Predictions of a model fitted to DFT for materials that may not exist

Calculations on Ag₃SbO₄ (Pnma) with ML-HSEsol yield an estimated band gap of 1.13 eV.

With ML-DFT (r2SCAN), we obtain for the dilute limit of Te doping in bcc vanadium a heat of solution from its element of -0.45 eV.

Calculations on interstitial scandium diffusion in Sc₄Co₂Pd (R3̄m) (path: the easiest) with ML-r²SCAN on a learned potential's paths yield a migration barrier of 0.51 eV.

With ML-HSE06 with spin–orbit coupling, we obtain for the InₓGa₁₋ₓAs (x = 0.1875)/InP heterojunction grown on AlAs₀.₆₂₅P₀.₃₇₅(001) (remark: this method failed a lab check) an electron barrier from the first layer into the second of 0.01 eV.

Calculations on Pm-3m VIr3(110) on P63mc Al4SiC4(10-10) with ML-r²SCAN+rVV10 with HSE06 band edges (remark: this method failed a lab check) yield an electron barrier of 0.83 eV.

Calculations on melt-quenched amorphous SiAlYON (27.5 at.% Si, 7.6 at.% Al, 4.8 at.% Y, 33.1 at.% O and 27 at.% N) with ML-r²SCAN with HSE06's shift (remark: a learned potential made the glass; this method failed a lab check) yield an estimated Tauc gap of 4.89 eV.

With ML-r²SCAN+rVV10 with HSE06 band edges, we obtain for Sb on Sn's site in SnSe (Pnma) (remark: further charges may be stable) a transition level above valence band (+1/0) of 0.98 eV.

With ML-r²SCAN+rVV10, we obtain for aleksite (PbBi₂Te₂S₂) (at T = 300 K) an isotopically pure lattice thermal conductivity of 1.48 W/(m K).

Calculations on Sr8Ca7Lu14Bi2O39 (Pm) with ML-DFT (r2SCAN) yield a bulk modulus of 126 GPa.

With an ML model of a dielectric-dependent hybrid with spin–orbit coupling, we obtain for the SrSnO₃/Sr₀.₅Pb₀.₅Hf₀.₇₅Ge₀.₂₅O₃ heterojunction grown on LSAT(001) (remark: this method failed a lab check) an electron barrier from the first layer into the second of 0.87 eV.

With ML-r²SCAN+rVV10, we obtain for BiSn₄Te₇ (P3̄m1) a formation energy of -0.23 eV/atom.

Calculations on TiAl₅Ir₂Pd₄ (Immm) with ML-DFT (r2SCAN) yield a plasma frequency of 3.87 eV.